Calculated results with some random noise added

approximate HSE06 run on baddeleyite-type hafnium dioxide, Y_{Hf}–C_{O} center (remark: C_O–Y_Hf(+5) has rearranged away from the named sites; C_O–Y_Hf(+5) may not be converged; the host may rearrange around C_O(+6); C_O(+6) may not be converged) finished: association energy (C_{O}[+6] + Y_{Hf}[−1] ⇌ (C_{O}-Y_{Hf})[+5], positive means attraction) = 1.47 eV